ML-r2SCAN+U+rVV10 shifted to the HSE06 gap predicts that Si<sub>3</sub>P<sub>2</sub>O<sub>9</sub> (P4bm) has an energy at which direct absorption first reaches 1 per micrometre of 6.66 eV. ML-HSE gives La<sub>3</sub>ScO<sub>4</sub>Br<sub>4</sub> (Amm2) a predicted E<sub>g</sub>^SOC of 5.14 eV. ML-r2SCAN + SOC predicts that C6H6Cl2KNO3S (P21/c) has a valence-band spin-splitting coefficient α of 0.0000 eV Å. ML-GGA-PBEsol predicts that Cr<sub>8</sub>PbSe<sub>18</sub> (C2/c) has a net spin moment of 0.087 μB/atom.